Estimated by a model fitted to DFT

With ML-HSE06, we obtain for a single In atom replacing Al and Mg at a site normally held by Al on neighbouring sites in wurtzite AlN (remark: shallow levels aren't counted) a 0/-1 thermodynamic level (from VBM) of 0.73 eV.

Calculations on the 1NN complex of one Mo atom in place of a host Hf atom with a single Sc atom replacing Hf in monoclinic HfO2 with ML-estimated HSE06 (remark: shallow levels aren't counted) yield a 0/-1 level, VBM-referenced of 3.48 eV.

With ML-predicted HSE06, we obtain for the nearest-neighbour configuration of S substituting for O and Be at a site normally held by La in A-type La2O3 (remark: shallow levels aren't counted) a ε(+3/+1) above the valence band maximum of 2.04 eV.

With ML-predicted HSE06, we obtain for Cd on the Si sublattice with Sn substituting for C as its nearest neighbour in 4H-SiC (remark: shallow levels aren't counted) a +1/0 charge-state transition energy above the VBM of 0.62 eV.

With estimated HSE06, we obtain for B on the Ga sublattice adjacent to the B_Ga substitutional defect in wurtzite GaN [P63mc] (remark: shallow levels aren't counted) a location of ε(+1/0) above the valence band edge of 0.6 eV.

With ML-predicted HSE06, we obtain for one Ta atom in place of a host Hf atom next to K substituting for Zr in Hf0.5Zr0.5O2 in hafnia's polar orthorhombic form, with Hf and Zr in alternate (001) planes (remark: shallow levels aren't counted) a +1/0 thermodynamic level (from VBM) of 0.93 eV.

With ML-predicted HSE06, we obtain for the 1NN complex of K at an interstitial site with substitutional F on the O site in α-quartz SiO2 [P3221] (remark: shallow levels aren't counted) a ε(0/-2) above the valence band maximum of 7.47 eV.

With ML-predicted HSE06, we obtain for Pd on Si's site next to Pd on Si's site in Si-I (remark: shallow levels aren't counted) a location of ε(0/-1) above the valence band edge of 0.88 eV.